Estimated by a model fitted to DFT

{"compound": "diamond", "system": "nearest-neighbour configuration of In at a site normally held by C and the C vacancy", "method": "ML-HSE06", "remark": "shallow levels aren't counted", "-1/-2 thermodynamic level (from VBM) [eV]": 3.57}
{"compound": "2H-WSe2", "system": "F substituting for Se next to a Li_i interstitial", "method": "estimated HSE06", "remark": "shallow levels aren't counted", "+1/0 ionization level above the VBM [eV]": 0.79}